Estimated by a model fitted to DFT

Task: estimate the ML-estimated HSE06 result for Si-site W with an adjacent Si vacancy in the 0 charge state in SiC (4H).
Answer: energy barrier for diffusion (excluding formation) 5.53 eV